Estimates, from a fitted model

For each compound: ML-estimated Young's modulus [GPa]; ML-estimated Debye temperature [K]; ML-estimated atomic volume [Å³]; ML-estimated room-temperature thermal conductivity [W/(cm K)]
Ni0.7Ru0.3 | 276, 470, 11.82, 0.56
K2O7Pb2Zr2 | 88, 300, 16.68, 0.016
V0.8Fe0.2C0.88 | 366, 730, 9.36, 0.13
Nb0.4Co2.6 | 230, 460, 11.88, 0.32
K2O2Zn | 51, 310, 17.80, 0.025
Ca2NiSeO6 | 151, 490, 11.28, 0.028
Al10LaMn2 | 158, 470, 16.82, 0.062
Cu2Ga0.15Ge0.85Se3 | 57, 240, 21.7, 0.016
S4TaY | 66, 250, 22.0, 0.017
HfNb2O7 | 191, 450, 12.29, 0.021
V0.18Pt0.82 | 267, 280, 14.68, 0.23
As3Au3Dy4S18 | 49.0, 220, 22.5, 0.013
Fe2MnSe4 | 46.4, 210, 19.18, 0.025
CoSb2.7As0.3 | 156, 310, 22.3, 0.072
LaNa2Si4 | 62, 340, 23.3, 0.034
Eu0.7Nd0.3O0.96 | 143, 340, 16.73, 0.021
EuNd2O4 (space group Pnma, No. 62) | 137, 350, 15.84, 0.021
RuSi2 | 274, 600, 13.81, 0.17
B4Fe2W | 425, 670, 8.45, 0.24
Ti0.55Ta0.44V0.008Cr0.002C | 516, 690, 10.66, 0.28
NbPtW | 288, 310, 16.04, 0.14
InNRh3 | 200, 320, 13.13, 0.15
ordered Ta0.5Nb0.5CrS4 | 84, 300, 18.31, 0.038
Zr2Ir0.3Co0.7 | 96, 240, 19.02, 0.08
CaO4Tm2 | 171, 410, 13.55, 0.023
Ba0.42Ni4Sb10.8Sn1.2 | 110, 250, 23.0, 0.13
GaNb2Sn | 170, 290, 18.76, 0.14
ReP2 | 345, 530, 14.45, 0.22
Zr0.31Nb0.69C | 467, 760, 11.54, 0.34
Er5Mg2Sn7 | 90, 240, 25.0, 0.16
Mn0.4Ta0.6Si | 306, 460, 13.87, 0.057
Sc2ReSi2 | 205, 400, 16.98, 0.059